- ErSi on BeTe(001): ML-r²SCAN interfacial energy σ -0.1 J/m2
- amorphous (Ta2O5)0.477(TeO2)0.297(Bi2O3)0.086(BaO)0.141: ML-r2SCAN+rVV10 (remark: a learned potential made the glass) Young's modulus (Y) 68 GPa